These calculated values have been blurred a little, so none is exact.

What does approximate r2SCAN give for the binding energy Eb (energy cost of separating the pair) for Si_Y^1- + Vac_O^0 -> (Si_Y–Vac_O)^1- of an oxygen vacancy defect neighboring a silicon-on-yttrium substitution in cubic O3Y2? about 0.93 eV.
Next is a fluorine-on-oxygen substitution neighboring a carbon-on-oxygen substitution in alpha-Al2O3, where approximate PBE0 puts the binding energy Eb (energy cost of separating the pair) for C_O^1+ + F_O^1+ -> (C_O–F_O)^2+ at about -0.42 eV.
Evaluating the binding energy Eb (energy cost of separating the pair) for C_N^0 + Si_B^1+ -> (C_N–Si_B)^1+ for a silicon-on-boron substitution neighboring a carbon-on-nitrogen substitution in h-BN (P63/mmc) with approximate PBE0 gives about 0.22 eV.
Modelling B on Si's site next to Mg on Si's site in α-quartz SiO2 (P3221) (remark: the host may rearrange around B_Si–Mg_Si(+2); the host may rearrange around Mg_Si(+1); a lower state of Mg_Si(+1) may be missing) with approximate r2SCAN, one finds that the binding energy Eb (energy cost of separating the pair) for B_Si^1+ + Mg_Si^1+ -> (B_Si–Mg_Si)^2+ is 1.37 eV.
System: a titanium-on-hafnium substitution neighboring a nitrogen-on-oxygen substitution in o-HfO2 (Pca21); functional: approximate PBE0; binding energy Eb (energy cost of separating the pair) for N_O^1+ + Ti_Hf^0 -> (N_O–Ti_Hf)^1+: 0.6 eV.
The approximate HSE06 prediction for the binding energy Eb (energy cost of separating the pair) for Fermi level at the conduction band minimum of interstitial hydrogen neighboring a fluorine-on-oxygen substitution in β-Ga2O3 (C2/m) is about 0.60 eV.
The approximate HSE06 functional places the binding energy Eb (energy cost of separating the pair) for Fermi level in the middle of the gap for a gallium-on-silicon substitution neighboring an aluminum-on-silicon substitution in alpha-quartz O2Si (P3221) at about -1.15 eV.
As for a scandium-on-magnesium substitution neighboring a sodium-on-magnesium substitution in MgO, the binding energy Eb (energy cost of separating the pair) for Na_Mg^1- + Sc_Mg^1+ -> (Na_Mg–Sc_Mg)^0 with approximate HSE06 comes out at about 0.35 eV.
At the approximate HSE06 level, the binding energy Eb (energy cost of separating the pair) for Fermi level at the valence band maximum for a gallium-on-silicon substitution neighboring a boron-on-silicon substitution in zinc-blende GeSi (ordered arrangement of the alloy atoms) (remark: B_Si–Ga_Si(-2) can rearrange into a lower defect; B_Si(-1) can rearrange into a lower defect) is -0.42 eV.
Approximate HSE06 predicts the binding energy Eb (energy cost of separating the pair) for H_i^1- + H_i^1+ -> (H_i–H_i)^0 for interstitial H next to interstitial H in HfO2 (Pca21) to be 0.37 eV.
The approximate r2SCAN result for the binding energy Eb (energy cost of separating the pair) for Al_Hf^1- + Sc_Hf^1- -> (Al_Hf–Sc_Hf)^2- of a scandium-on-hafnium substitution neighboring an aluminum-on-hafnium substitution in monoclinic HfO2 is about 0.22 eV.
Modelling interstitial hydrogen neighboring a silicon-on-indium substitution in CuAu-I ordered As2GaIn (ordered arrangement of the alloy atoms) with approximate HSE06, one finds that the binding energy Eb (energy cost of separating the pair) for Si_In^1+ + H_i^1+ + 2 e⁻ -> (Si_In–H_i)^0 is 0.9 eV.
Q: What is the approximate HSE06 binding energy Eb (energy cost of separating the pair) for Fermi level in the middle of the gap for a silicon-on-aluminum substitution neighboring a magnesium-on-aluminum substitution in θ-Al2O3 (C2/m)? A: about 0.21 eV.
For S on C's site next to interstitial C in 4H-SiC (P63mc) (remark: S_C–C_i(-1) has rearranged away from the named sites), the approximate HSE06 binding energy Eb (energy cost of separating the pair) for Fermi level at the conduction band minimum is 2.3 eV.
Estimated binding energy Eb (energy cost of separating the pair) for C_Al^2- + Si_Al^1+ -> (C_Al–Si_Al)^1- for a silicon-on-aluminum substitution neighboring a carbon-on-aluminum substitution in α-Al2O3 (R-3c) (remark: the host may rearrange around C_Al(-2)) (approximate PBE0): 1.76 eV.
